Surrogate-model predictions

We ran surrogate r2SCAN+rVV10 on osmium(10-10) on top of antimony selenide (101) (remark: this method failed a lab check: work of separation) and found that its work of interfacial separation is 2 J/m2. When F-43m ZrCoBi(110) on I-42d CuGaS2(110) is calculated with surrogate r2SCAN+rVV10, the work of interfacial separation is 1.4 J/m2. We ran surrogate r2SCAN+rVV10 on scandium monosilicide (010) on top of CuAl(001) and found that its work of interfacial separation is 2.7 J/m2. When scandium(0001) in contact with magnesium titanate (10−14) is calculated with surrogate r2SCAN+rVV10 (remark: this method failed a lab check: a work of adhesion's change between two substrates), the work of separation (WoS) is 2.2 J/m2.